{"formula": "CaAg3SnTe5", "sg": "Cmmm", "xc": "ML-r2SCAN+rVV10", "shear modulus [GPa]": 18.9}
{"formula": "RuSnNb2O8", "sg": "C2/m, #12", "xc": "ML-r2SCAN+U, with HSE06's ε∞", "static permittivity": 66}
{"formula": "Na2Gd4WO9", "sg": "P-1, #2", "xc": "ML-HSE", "estimated band gap [eV]": 1.74}
{"formula": "AgGa2O4", "sg": "I-42d, #122", "xc": "ML-r²SCAN", "remark": "without LO-TO splitting", "top optical phonon [cm⁻¹]": 729}
{"formula": "LaSc3O6", "sg": "Ia-3, #206", "xc": "ML-r²SCAN", "mean linear thermal expansion at 300 K [ppm/K]": 8.4}
{"formula": "In4TiAl3", "sg": "P4/mmm, #123", "xc": "ML-r²SCAN", "plasma frequency [eV]": 4.88}
{"formula": "(001) Ga2N surface", "sg": "P222_1, #17", "xc": "ML-r²SCAN", "surface energy [J/m²]": 0.91}
{"formula": "Fm-3m NaCl(100) on P63/mmc InGaO3(0001)", "xc": "ML-r2SCAN+rVV10", "remark": "this method failed a lab check", "work of separation [J/m²]": 0.41}